Surrogate-model predictions

Diffusion of interstitial lanthanum in zircon-type ZrSiO₄ (charge state +3) was studied in ML-predicted HSE06, where its migration barrier equals 1.42 eV.

Within ML-predicted r2SCAN, diffusion of interstitial vanadium in 4H-SiC (charge state +1) is found to have a migration barrier of 2.99 eV.

Within ML-HSE06, magnesium replacing gallium paired with cadmium replacing gallium in zinc-blende GaAs (remark: shallow levels aren't counted) is found to have a transition level ε(0/-1) measured from the VBM of 0.03 eV.

Sodium in an interstitial position paired with molybdenum replacing aluminum in wurtzite AlN was studied in ML-predicted HSE06 (remark: shallow levels aren't counted), where its transition level ε(-1/-2) measured from the VBM equals 5.58 eV.

Ba on Ge's site next to Zn on Ge's site in diamond-cubic Ge (Fd-3m) was studied in ML-estimated HSE06 (remark: shallow levels aren't counted), where its transition level ε(+1/0) measured from the VBM equals 0.13 eV.

Lithium in an interstitial position paired with gallium replacing yttrium in bixbyite Y₂O₃ was studied in ML-HSE06 (remark: shallow levels aren't counted), where its transition level ε(+2/+1) measured from the VBM equals 0.47 eV.

Within surrogate r2SCAN, diffusion of interstitial ruthenium in garnet Y₃Al₅O₁₂ (charge state +4) is found to have a migration barrier of 1.48 eV.

Within surrogate HSE06, a vacancy on the germanium sublattice paired with scandium replacing germanium in tetragonal GeO₂ (remark: shallow levels aren't counted) is found to have a transition level ε(-3/-4) measured from the VBM of 2.24 eV.